Task: estimate the ML-r2SCAN+rVV10 result for amorphous B70Bi30 oxide (remark: a learned potential made the glass).
Answer: formation energy -2.13 eV/atom

Task: estimate the ML-r2SCAN+rVV10 result for amorphous Ti83Pb12Zr5 oxide (remark: a learned potential made the glass).
Answer: formation energy -3.17 eV/atom

Q: What does ML-r2SCAN+rVV10 give for amorphous Si55Ti21Ca16B8 oxynitride with 18% N (remark: a learned potential made the glass)?
A: The formation energy is -2.72 eV/atom.

Q: What does ML-r2SCAN+rVV10 give for a-Hf0.43Zr0.32Al0.25Ox (remark: a learned potential made the glass)?
A: The formation energy is -3.59 eV/atom.

Task: estimate the ML-r2SCAN+rVV10 result for a-Zr0.59Hf0.22La0.19Ox (remark: a learned potential made the glass).
Answer: formation energy -3.72 eV/atom

Q: What does ML-r2SCAN+rVV10 give for a-Y0.51Nb0.49Ox (remark: a learned potential made the glass)?
A: The formation energy is -3.38 eV/atom.

Q: What does ML-r2SCAN+rVV10 give for a-Ta–Sb–S (19 at.% Ta, 34 at.% Sb and 47 at.% S) (remark: a learned potential made the glass)?
A: The formation energy is -0.47 eV/atom.

Q: What does ML-r2SCAN+rVV10 give for amorphous Hf82Au18 oxide (remark: a learned potential made the glass)?
A: The formation energy is -3.32 eV/atom.

Q: What does ML-r2SCAN+rVV10 give for a-Ge0.6Hf0.23Ti0.12Bi0.05Ox (remark: a learned potential made the glass)?
A: The formation energy is -2.35 eV/atom.

Task: estimate the ML-r2SCAN+rVV10 result for a-Ge–As–Sb–Te (23 at.% Ge, 12 at.% As, 4 at.% Sb and 61 at.% Te) (remark: a learned potential made the glass).
Answer: formation energy 0.07 eV/atom

Task: estimate the ML-r2SCAN+rVV10 result for a-W–Si–Sb–Se (17 at.% W, 17 at.% Si, 6 at.% Sb and 60 at.% Se) (remark: a learned potential made the glass).
Answer: formation energy -0.45 eV/atom

Q: What does ML-r2SCAN+rVV10 give for a-W–P–C–H (8 at.% W, 14 at.% P, 41 at.% C and 37 at.% H, mass density 2.600 g cm⁻³) (remark: a learned potential made the glass)?
A: The formation energy is 0.25 eV/atom.

Q: What does ML-r²SCAN give for Ni–Fe–Co–B metallic glass (36 at.% Ni, 31 at.% Fe, 22 at.% Co and 11 at.% B) (remark: a learned potential made the glass)?
A: The formation energy is 0.03 eV/atom.

Q: What does ML-r²SCAN give for a-Ni–B (56 at.% Ni and 44 at.% B) (remark: a learned potential made the glass)?
A: The formation energy is -0.15 eV/atom.

Q: What does ML-r2SCAN+rVV10 give for a-Ti0.46La0.42Nb0.12Ox (remark: a learned potential made the glass)?
A: The formation energy is -3.52 eV/atom.

Q: What does ML-r2SCAN+rVV10 give for amorphous B49Ti35Sr16 oxide (remark: a learned potential made the glass)?
A: The formation energy is -2.96 eV/atom.

Task: estimate the ML-r²SCAN result for a-Fe–Ta–B (47 at.% Fe, 6 at.% Ta and 47 at.% B) (remark: a learned potential made the glass).
Answer: formation energy -0.06 eV/atom

Task: estimate the ML-r2SCAN+rVV10 result for a-Al0.62Ca0.27B0.11Ox (remark: a learned potential made the glass).
Answer: formation energy -3.20 eV/atom

Q: What does ML-r2SCAN+rVV10 give for a-Hf0.64Al0.18Si0.18Ox (remark: a learned potential made the glass)?
A: The formation energy is -3.49 eV/atom.

Q: What does ML-r2SCAN+rVV10 give for a-Ga–Si–Te–Se (55 at.% Ga, 14 at.% Si, 15 at.% Te and 16 at.% Se) (remark: a learned potential made the glass)?
A: The formation energy is -0.15 eV/atom.

Q: What does ML-r2SCAN+rVV10 give for a-Hf0.45Nb0.38Ta0.17Ox (remark: a learned potential made the glass)?
A: The formation energy is -3.25 eV/atom.

Q: What does ML-r2SCAN+rVV10 give for amorphous Al56Zr28Si8Hf8 oxynitride with 40% N (remark: a learned potential made the glass)?
A: The formation energy is -2.54 eV/atom.

Task: estimate the ML-r²SCAN result for Ni–Co–Hf metallic glass (54 at.% Ni, 28 at.% Co and 18 at.% Hf) (remark: a learned potential made the glass).
Answer: formation energy -0.14 eV/atom

Q: What does ML-r²SCAN give for amorphous Fe57Ca32Ni11 (remark: a learned potential made the glass)?
A: The formation energy is 0.16 eV/atom.